Estimated by a model fitted to DFT

With estimated r²SCAN+rVV10, we obtain for Rh(111)/SrMoO4(001) (scheelite structure) (remark: this method failed a lab check: a work of adhesion's change between two substrates) a work of interfacial separation per unit area of 0.95 J/m^2.
Calculations on a F-43m CdSe(100)/P4_2/nmc HgI2(001) junction with estimated r²SCAN+rVV10 yield an interface separation energy of 0.29 J/m^2.
With estimated r²SCAN+rVV10, we obtain for a F-43m AlAs(110)/P-4m2 CdZnTe2(100) [zincblende (110)] junction an interface separation energy of 0.41 J/m^2.
With estimated r²SCAN+rVV10, we obtain for a P6_3/mmc Ru(0001)/P2_1/c Ca3WO6(001) junction (remark: this method failed a lab check: work of separation) an interface separation energy of 1.42 J/m^2.
Calculations on P63/mmc Ti3Al(20-21) on P-6m2 WC(11-20) with estimated r²SCAN+rVV10 yield an interface separation energy of 5.51 J/m^2.
Calculations on I4/mcm W5Si3(101) on P-62m Pd2Si(11-21) with estimated r²SCAN+rVV10 yield an interface separation energy of 3.8 J/m^2.
Calculations on a Pm-3m YPt3(110)/Pm-3n Nb3Pt(110) junction with estimated r²SCAN+rVV10 yield an interface separation energy of 5.2 J/m^2.
Calculations on a P6_222 NbSi2(10-10)/Fd-3m MgCu2(100) junction with estimated r²SCAN+rVV10 yield an interface separation energy of 3.18 J/m^2.